Estimates, from a fitted model

Columns: ML-estimated transverse sound velocity [m/s]; ML-estimated bulk modulus K [GPa]; ML-estimated temperature of fusion [K]
Zr2RhB2 = 4040, 198, 2400
Zn2GeH2Se5 = 1988, 34.2, 870
YAlAg2Te4 = 1671, 39.6, 1200
RbSrBi = 1505, 20.9, 1200
KTi2S = 3016, 53, 1600
Co3S3.8Se0.2 = 3356, 105, 1400
ZrZnNi2Sb2 = 2576, 101, 1400
La0.95Bi0.05Co1.9As2 = 2659, 86, 1600
Y3In4Ge = 2303, 69, 1500
LiMo2C = 3457, 170, 1900
Li2MnV4O12 = 3080, 68, 1100
Rh3N = 3071, 263, 1600
GaCo2C = 3236, 205, 1300
O4Ga = 3401, 61, 780
BSTi2 = 4985, 164, 2200
Cu0.7Hf0.3 = 2198, 137, 1300